Surrogate-model predictions

Nb21S8(110)/LuPd(110)
functional: surrogate r²SCAN+rVV10
work per unit area to separate the interface into two free surfaces: 2.91 J m-2

Im-3m W(100) on Pm-3m HoRh(110)
functional: surrogate r²SCAN+rVV10
work per unit area to separate the interface into two free surfaces: 3.96 J m-2

SrRuO3(010)/Yb(100)
functional: surrogate r²SCAN+rVV10
work per unit area to separate the interface into two free surfaces: 4.49 J m-2

Fm-3m NdSb(100) on Fm-3m SrSe(100)
functional: surrogate r²SCAN+rVV10
remark: this method failed a lab check: work of separation
work per unit area to separate the interface into two free surfaces: 0.97 J m-2

RuAl(100)/NiSb2(010)
functional: surrogate r²SCAN+rVV10
work per unit area to separate the interface into two free surfaces: 3.74 J m-2

P-3m1 Pr2O2S(0001) on C2/m Al2O3(100)
functional: surrogate r²SCAN+rVV10
work per unit area to separate the interface into two free surfaces: 0.79 J m-2

Ni(001) on top of Ru-terminated RuSi(111)
functional: surrogate r²SCAN+rVV10
remark: this method has passed no lab check, and failed one on pairs that react
reversible work per unit area to separate the interface into two free surfaces: 3.92 J m-2

CaAg(001)/BaSrTi2O6(100) [perovskite (110)]
functional: surrogate r²SCAN+rVV10
remark: this method failed a lab check: work of separation
work per unit area to separate the interface into two free surfaces: 1.63 J m-2